A machine-learned model estimated all of the following values to approximate the stated functional; they are not calculations or measurements. Some random noise has been added.

The surrogate r2SCAN meta-GGA functional places the segregation energy per atom (most stable interface position minus a position inside the semiconductor) for the Li_i defect in the interfacial region of Ir (fcc)/Si(110) (remark: an idealized interface) at about -0.58 eV.
System: the Ti_i defect located at the SiGe(100)/LaSi2 (ThSi2 type) boundary (remark: an idealized interface); functional: surrogate r2SCAN meta-GGA; interface segregation energy (referenced to the dopant inside the semiconductor, negative if the best interface site attracts it): -2.3 eV.
Result for interstitial Sc at the interface of Mo on Ge(110) (remark: an idealized interface), surrogate r2SCAN meta-GGA level, segregation energy (energy change on moving the dopant from inside the semiconductor to its most stable interface site): about -2.5 eV.
As for a single Ru interstitial where MoNi3 meets Si(110) (remark: an idealized interface), the segregation energy (best interface site versus semiconductor bulk, negative values favour pile-up) with surrogate r2SCAN meta-GGA comes out at -2.3 eV.
Surrogate r2SCAN meta-GGA segregation energy for interstitial Au sitting between the a-Ti0.8Si0.2O2 film and the SiGe(100) surface (remark: an idealized interface; a learned potential made the glass): -0.8 eV.
Method: surrogate r2SCAN meta-GGA; property: segregation energy per dopant atom; structure: an interface between Mo3Ge (A15) and Si(111) containing Ga occupying one Si site (remark: an idealized interface); value: -1.23 eV.
Estimated best-site segregation energy for WGe2 on Si(111) with interstitial Cu at the interface (remark: an idealized interface) (surrogate r2SCAN meta-GGA): -1.07 eV.
Surrogate r2SCAN meta-GGA puts the segregation energy (negative when the best interface site is more stable than a site inside the semiconductor) for Rh on Ge(110) with one Ag atom in an interstitial position at the interface (remark: an idealized interface) at about -1.63 eV.
If surrogate r2SCAN meta-GGA is used for the VGe2/Ge(110) interface with As at a site normally held by Ge (remark: an idealized interface), the resulting segregation energy (final minus initial energy as the dopant leaves the semiconductor interior for the best interface site) is -1.30 eV.
For an extra Fe atom between lattice sites at the plane of contact between Mo3Si and Ge(111) (remark: an idealized interface), we find the surrogate r2SCAN meta-GGA segregation energy per dopant atom to be -3.41 eV.
Based on surrogate r2SCAN meta-GGA, the minimum segregation energy (interface minus semiconductor interior, at the most favourable site) for the Mo (bcc)/Si(100) interface with As substituting for Si (remark: an idealized interface) is estimated at about -0.4 eV.
Entry for a single C interstitial placed at the TaRh3-on-Si(110) interface (remark: an idealized interface): surrogate r2SCAN meta-GGA interfacial segregation energy (energy at the preferred interface site, taking the semiconductor interior as zero) = about -2.4 eV.
Surrogate r2SCAN meta-GGA predicts the segregation energy for an interface between NbH2 and Si(110) containing an interstitial Au atom (remark: an idealized interface) to be about -2.7 eV.
